Machine-learned estimates follow: all values approximate what the named method would give, and none is a calculation or measurement. Some random noise has been added.

With ML-estimated HSE06, the binding energy for Pd at an interstitial site and Hf at a site normally held by Ge side by side in SiGe, ordered as zinc blende (the real alloy is random) (remark: all defects neutral) is 2.2 eV.
According to ML-estimated HSE06, the total neutral-cluster binding energy for a vacant site bordered by one C and two Te in substitutional positions in silicon equals 6.4 eV.
ML-estimated HSE06 pair binding energy (energy of the isolated neutral defects minus that of the neutral pair) for a complex of the Fe-on-Si substitution and Mn at a site normally held by Ge at nearest-neighbour separation in SiGe, ordered as zinc blende (the real alloy is random): 1.3 eV.
If you need the neutral-pair binding energy (positive when the pair is more stable than its separate neutral parts) for Cu on the Ge sublattice with Ca occupying one Ge site as its nearest neighbour in germanium, ML-estimated HSE06 gives 1.66 eV.
Using ML-estimated HSE06, we find that the attachment energy (one extra neutral interstitial joining a neutral cluster, positive if bound) for one Zn atom in an interstitial position trapped by a monovacancy with three In substituted in its first shell in Si (Fd-3m) is about 2.62 eV.
ML-estimated HSE06 | SiGe with one Sn atom in place of a host Ge atom sitting right next to the Y-on-Ge substitution | neutral-pair binding energy | about 0.4 eV
Q: What is the ML-estimated HSE06 pair stabilization energy (energy saved by combining two neutral defects into a neutral complex) for one Na atom in place of a host Ge atom and a single Na interstitial on neighbouring sites in SiGe? A: 1.8 eV.
With exchange and correlation described by ML-estimated HSE06, the neutral-pair binding energy (positive when the pair is more stable than its separate neutral parts) for a defect pair in SiGe, ordered as zinc blende (the real alloy is random) with Zr on the Si sublattice next to the W interstitial is 1.2 eV.
Note on an interstitial Co atom and substitutional Se side by side in Si: pair binding energy (neutral charge states, negative if unbound) with ML-estimated HSE06 is 1.10 eV.
Question: For the first-neighbour pair formed by N occupying one Ge site and Cr on a host lattice site in Ge (remark: all defects neutral), what is the pair binding energy in ML-estimated HSE06? Answer: 2.1 eV.
In ML-estimated HSE06, the neutral-interstitial binding energy associated with the Al3V cluster in silicon after capturing a single Na interstitial is about 1.7 eV.
System: the Ru_i defect in the first coordination shell of the Sc_i defect in silicon; functional: ML-estimated HSE06; complex binding energy (sum of the two neutral formation energies minus that of the neutral pair): 1.30 eV.
Density functional theory with ML-estimated HSE06 puts the defect-defect binding energy for the O interstitial with interstitial Au as its nearest neighbour in silicon (remark: all defects neutral) at 0.6 eV.
This section concerns an extra S atom between lattice sites trapped by the Mg3V cluster in silicon, whose capture energy (drop in energy on adding one neutral interstitial to the neutral cluster) in ML-estimated HSE06 is about 4.85 eV.
[ML-estimated HSE06] The defect-pair binding energy (all species neutral, positive for attraction) for Si with substitutional Be sitting right next to Nb at an interstitial site is 2.40 eV.
For the nearest-neighbour pair of P occupying one Si site and Zn at an interstitial site in SiGe (remark: all defects neutral), we find the ML-estimated HSE06 pairwise binding energy to be 0.72 eV.
